| Formula | Symmetry | Method | Remark | Result |
|---|---|---|---|---|
| CsScP₂Se₄S₃ | C2 | ML-r²SCAN+rVV10 | - | formation energy -0.9 eV/atom |
| TiMo₂Mn₅B₂ | P4/mbm | ML-r²SCAN | - | formation energy -0.2 eV/atom |
| Cs2Sr2SiTa2O10 | Fmm2 | ML-r²SCAN | - | bulk modulus 72 GPa |
| amorphous 62Ta₂O₅·38Al₂O₃ | - | ML-r²SCAN+rVV10 | a learned potential made the glass | density 6.3 g/cm³ |
| Pmn21 Cu2ZnSiS4(010) on Fd-3m C(100) | - | ML-r²SCAN+rVV10 with HSE06 band edges | - | valence offset (film less substrate) 0.0 eV |
| Ag₂CuInF₆ | C2/m | ML-r²SCAN | - | estimated band gap 0.2 eV |
| HfSn₁₅F₆₄ | P1 | ML-HSE | - | estimated band gap 5.8 eV |
| Zr3Au on diamond(110) | - | ML-r²SCAN with HSE06 band edges | this method failed a lab check | electron barrier 4.4 eV |
| amorphous Si54Y33Ta13 oxynitride with 26% N | - | ML-r²SCAN | a learned potential made the glass | estimated gap with tail states 3.1 eV |
| MnV₂CrMoO₁₁ | P1̄ | ML-r²SCAN+U | - | formation energy -2.2 eV/atom |
| Pnma GdAlO3(110) on P-3m1 HfSe2(0001) | - | ML-r²SCAN+rVV10 | this method failed a lab check | work of separation 0.4 J/m² |
| PdCu₃(100)/BeSe(110) interface | - | ML-r²SCAN+rVV10 with HSE06 band edges | this method failed a lab check | electron barrier 1.6 eV |